Surrogate-model predictions

{"formula": "film of Os(0001) [P6_3/mmc] on SrAl4O7(100) [C2/c]", "xc": "estimated r²SCAN+rVV10", "remark": "this method failed a lab check: work of separation", "interfacial work of separation [J m-2]": 1.06}
{"formula": "P-62m Pt2Ge(10-10) on Fd-3m LaRh2(100)", "xc": "estimated r²SCAN+rVV10", "interfacial work of separation [J m-2]": 3.38}
{"formula": "film of Zr3AlN(001) [Cmcm] on PbSe(100) [Fm-3m]", "xc": "estimated r²SCAN+rVV10", "remark": "this method failed a lab check: work of separation", "interfacial work of separation [J m-2]": 2}
{"formula": "film of Mo2B(101) [I4/mcm] on PtSi(011) [Pnma]", "xc": "estimated r²SCAN+rVV10", "interfacial work of separation [J m-2]": 4}